Estimates for ideal, clean interfaces

estimated r2SCAN+rVV10 predicts that Ni<sub>3</sub>C(01-12)/WB<sub>2</sub>(0001) has a work of separation of 5.2 J/m².
estimated r2SCAN+rVV10 predicts that DyCl<sub>3</sub>(010)/Cu<sub>2</sub>CdSnTe<sub>4</sub>(101) has a work of separation of 0.2 J/m².
estimated r2SCAN+rVV10 gives Im-3m Nb(111) on R-3 MnTiO3(0001) (remark: this method failed a lab check: work of separation) a work of separation of 2.5 J/m².
estimated r2SCAN+rVV10 predicts that YPt<sub>3</sub>(111)/BaTe(100) (remark: this method failed a lab check: work of separation) has a work of separation of 1.3 J/m².
estimated r2SCAN+rVV10 gives BeO(0001)B/BaI<sub>2</sub>(001) a work of separation of 0.8 J/m².
estimated r2SCAN+rVV10 gives Sn(110)/Y<sub>6</sub>WO<sub>12</sub>(11-20) (remark: this method failed a lab check: work of separation) a work of separation of 0.8 J/m².
estimated r2SCAN+rVV10 gives Sr<sub>2</sub>ZnN<sub>2</sub>(110)/InSe(0001) (P-6m2) a work of separation of 0.4 J/m².
estimated r2SCAN+rVV10 predicts that Ir(111)/YB<sub>2</sub>(10-11) has a work of separation of 4.3 J/m².
estimated r2SCAN+rVV10 gives MoP(10-11)/CoGa<sub>3</sub>(111) a work of separation of 2.7 J/m².
estimated r2SCAN+rVV10 gives hexagonal YSi<sub>2</sub>(10-11)/YbSi<sub>2</sub>(10-11) a work of separation of 1.7 J/m².
estimated r2SCAN+rVV10 gives Na(110)/Hf<sub>3</sub>Ge<sub>2</sub>(100) a work of separation of 1.1 J/m².
estimated r2SCAN+rVV10 gives P4/mmm NbIr(101) on Fm-3m YSe(100) a work of separation of 2 J/m².
estimated r2SCAN+rVV10 predicts that Im-3m K(110) on Ia-3 Y2O3(110) (remark: this method failed a lab check: work of separation) has a work of separation of 0.5 J/m².
estimated r2SCAN+rVV10 predicts that Cu<sub>3</sub>Au(111) on top of litharge-structured SnO(001) (remark: this method failed a lab check: a work of adhesion's change between two substrates) has a work of separation of 1.2 J/m².
estimated r2SCAN+rVV10 gives FePt(100)/LaH<sub>2</sub>(110) a work of separation of 2.5 J/m².
estimated r2SCAN+rVV10 gives P-3m1 HfTe2(0001) on C2/m Ti8Se3(001) a work of separation of 1.2 J/m².
estimated r2SCAN+rVV10 gives Sr(111) on top of Al<sub>2</sub>O<sub>3</sub>(01−12) (corundum type) (remark: this method failed a lab check: a work of adhesion's change between two substrates) a work of separation of 1 J/m².
estimated r2SCAN+rVV10 gives R-3m AgScO2(01-12) on R3c ZnSnO3(11-20) a work of separation of 1.2 J/m².
estimated r2SCAN+rVV10 predicts that AuSn(0001)/rhombohedral LaAlO<sub>3</sub>(01-12) (remark: this method failed a lab check: work of separation) has a work of separation of 1.3 J/m².
estimated r2SCAN+rVV10 predicts that Na(110) on top of FeB-structured TiSi(110) (remark: this method has passed no lab check, and failed one on pairs that react) has a work of separation of 1 J/m².
estimated r2SCAN+rVV10 gives I4/mmm Pt2Si(112) on Pm-3m TmMg(100) a work of separation of 3.9 J/m².
estimated r2SCAN+rVV10 predicts that Sb(0001) on top of TiAl-terminated antiperovskite-structured Ti<sub>3</sub>AlC(001) (remark: this method has passed no lab check, and failed one on pairs that react) has a work of separation of 1.3 J/m².
estimated r2SCAN+rVV10 gives TbZn(110)/CoO(100) (remark: this method failed a lab check: work of separation) a work of separation of 1.9 J/m².
estimated r2SCAN+rVV10 gives P3221 CaIr2P2(10-10) on I4/mmm Sr4As2O(001) a work of separation of 1.7 J/m².